Surrogate-model predictions

Task: estimate the ML-r²SCAN+rVV10 result for Cmcm Hf3AlN(001) on C2/c LaNbO4(110) (remark: this method failed a lab check: work of separation).
Answer: interfacial work of separation 1.37 J/m²

Q: What does ML-r²SCAN+rVV10 give for the Tl(0001) [P6$_3$/mmc]/ZnSiO$_3$(100) [C2/c] interface (remark: this method failed a lab check: work of separation)?
A: The interfacial work of separation is 0.95 J/m².

Task: estimate the ML-r²SCAN+rVV10 result for the Cu(110) [Fm$\bar{3}$m]/CuI(11$\bar{2}$0) [P6$_3$mc] interface (remark: this method failed a lab check: work of separation).
Answer: interfacial work of separation 1.2 J/m²

Task: estimate the ML-r²SCAN+rVV10 result for Fm-3m Au(111) on Fddd Ag2SO4(001) (remark: this method failed a lab check: work of separation).
Answer: interfacial work of separation 0.98 J/m²

Q: What does ML-r²SCAN+rVV10 give for the ZnTe(100) [F$\bar{4}$3m]/PrSF(001) [P4/nmm] interface?
A: The interfacial work of separation is 0.39 J/m².